# Properties predicted by machine learning for materials that may not exist

With ML-HSE06, we obtain for rhombohedral DyCsTe₂ in R3̄m an electronic permittivity of 5.72.